1. Hf5ZnSb3 (P63/mcm): ML-DFT (r2SCAN) average linear thermal expansion coefficient at 300 K 9.6 ppm/K
2. SrTi4O9 (P-3, no. 147): ML-r2SCAN+U average linear thermal expansion coefficient at 300 K 9.6 ppm/K
3. CuIn8 (I4/mmm, no. 139): ML-r2SCAN, quasi-harmonic to first order αV/3 at 300 K (r2SCAN) 25.3 ppm/K
4. Mn4Ni3PtSi16 (Pmna, no. 53): ML-r2SCAN, quasi-harmonic to first order αV/3 at 300 K (r2SCAN) 8.5 ppm/K
5. Ba2Cu3Se5 (Cmmm): ML-DFT (r2SCAN) average linear thermal expansion coefficient at 300 K 17.9 ppm/K
6. Sc10Si3P3 (P-62m, no. 189): ML-r2SCAN, quasi-harmonic to first order αV/3 at 300 K (r2SCAN) 10.3 ppm/K
7. Nb4AlCr2Ge2N (P4/nmm, no. 129): ML-DFT (r2SCAN) average linear thermal expansion coefficient at 300 K 8.3 ppm/K
8. Na3Tm3Lu2Ag2W10O40 (P2_1, no. 4): ML-r2SCAN, quasi-harmonic to first order αV/3 at 300 K (r2SCAN) 7.9 ppm/K